{"formula": "NbZr2Si6", "sg": "No. 193", "xc": "ML-DFT (r2SCAN)", "plasma frequency [eV]": 3.91}
{"formula": "amorphous Se60Si26Ga14", "xc": "an ML model of a learned potential", "density [g/cm³]": 3.58}